MoSe$_{2}$ (0001)/Co$_{2}$MnSn (110) junction by ML-r2SCAN+rVV10 (remark: this method failed a lab check) -> work of separation per unit area 0.93 J m⁻²
Pd$_{2}$Ge/α-Ga$_{2}$O$_{3}$ (0001) Schottky contact by ML-r2SCAN with HSE06 band edges (remark: this method failed a lab check) -> Φ$_{Bn}$ 1.78 eV
orthorhombic Cd$_{2}$K$_{2}$S$_{4}$Sr (P222, #16) by ML-HSE -> high-frequency dielectric constant 4.20
orthorhombic Cl$_{3}$FHgTl$_{2}$ (Immm, #71) by ML-r2SCAN+rVV10 -> effective hole mass 1.00 m₀